Surrogate-model predictions

| Crystal | Symmetry | System | Theory | Result |
|---|---|---|---|---|
| wurtzite AlN | P63mc | Zn_Al-Li_i complex | estimated HSE06 | neutral-state association energy 5.6 eV |
| cuprite Cu2O | - | S on O's site next to interstitial Na | surrogate HSE06 | binding energy with the Fermi level at mid-gap 0.08 eV |
| monoclinic ZrO2 | - | Zn on Zr's site next to interstitial F | ML-estimated HSE06 | binding energy of the -1 complex 1.48 eV |
| wurtzite ZnO | - | Sc on the Zn site beside substitutional Br on the O sublattice | ML-HSE06 | binding energy for Br_O(+1) + Sc_Zn(+1) → Br_O–Sc_Zn(+2) -0.68 eV |